Within ML-DFT-r2SCAN, Sr4LaDy3Cu40 [P4/nmm, No. 129] is found to have a formation energy per atom of -0.10 eV/atom.

Within ML-DFT-r2SCAN, the K2LiLuH6(210) surface [Fm-3m, No. 225] is found to have a surface energy γ of 0.37 J/m2.

Within ML-DFT-r2SCAN, Bi8Pt3Rh3Pb6 [I4/m, No. 87] is found to have a bulk modulus B of 75 GPa.

Within ML-DFT-r2SCAN, the Ag3ScF6(20-21) surface [P6_322, No. 182] (from the bulk band edges) is found to have an ionization energy of 6.63 eV.